Estimated by a model fitted to DFT

hexagonal cobalt (0001)/half-Heusler YNiSb (100) interface
functional: surrogate r2SCAN+rVV10
remark: this method failed a lab check: work of separation
interfacial work of separation: 2.28 J/m2

cubic V3Ge (100)/orthorhombic yttrium fluoride (010) interface
functional: surrogate r2SCAN+rVV10
remark: this method failed a lab check: work of separation
interfacial work of separation: 0.69 J/m2

fcc aluminum (111)/cubic lead selenide (110) interface
functional: surrogate r2SCAN+rVV10
remark: this method failed a lab check: work of separation
interfacial work of separation: 0.79 J/m2

lead (001) in contact with titanium monosilicide (001)
functional: surrogate r2SCAN+rVV10
remark: this method has passed no lab check, and failed one on pairs that react
interfacial work of separation: 1.35 J/m2